| Crystal | Method | Remark | E$_c$(second layer) - E$_c$(first layer) [eV] |
|---|---|---|---|
| AlAsSb (68.75% Sb)–cadmium sulfide heterointerface, coherently strained to (001)-oriented In$_{0.625}$Al$_{0.375}$As | ML-HSE06 + SOC | this method failed a lab check | -1.01 |
| InGaP (68.75% In)–germanium heterointerface, coherently strained to (001)-oriented AlP | ML-HSE06 + SOC | this method failed a lab check | -0.01 |
| ZnCdSe (37.5% Zn)–CdS$_{0.4375}$Se$_{0.1875}$Te$_{0.375}$ heterointerface, coherently strained to (110)-oriented ZnTe | ML-HSE06 + SOC | this method failed a lab check | 0.13 |
| aluminum arsenide–MgS$_{0.375}$Se$_{0.4375}$Te$_{0.1875}$ heterointerface, coherently strained to (110)-oriented In$_{0.75}$Al$_{0.25}$P$_{0.9375}$Sb$_{0.0625}$ | ML-HSE06 + SOC | this method failed a lab check | 0.06 |